Rough figures, taken from calculations and perturbed at random

beta-Si₃N₄, Hf(Si)-P(Si) by approximate hybrid DFT (HSE06) => Eb (p-type limit, EF = Ev, isolated defects minus complex) 0.42 eV